ML estimates:

SrAgP$_3$O$_9$ in P3$_1$21 by ML-hybrid DFT (HSE06) -> electronic permittivity 2.55
NdSeO4 in Cmcm by ML-DFT (r2SCAN) -> formation energy -2.03 eV/atom
amorphous Zr52Nb48 oxide by ML-r²SCAN+rVV10 (remark: a learned potential made the glass) -> density 5.03 g/cm³
BeCdSn2As4 in I-4, Li on Be's site, in the growth that favours it most by ML-r²SCAN+rVV10 with HSE06 band edges (remark: further charges may be stable) -> formation energy with Fermi level in mid gap 0.29 eV